According to ML-HSE06, a (1 0 0)-oriented surface of cubic PtCeCa2O6 (space group Fm-3m) (from the bulk band edges) has an ionization potential of 4.9 eV.
At the ML-r2SCAN+rVV10 with HSE06 band edges level, Sb on Sn's site in Ag2SnSe2S (space group Cmc21) (remark: further charges may be stable) shows a transition level above valence band (0/-1) of 0.6 eV.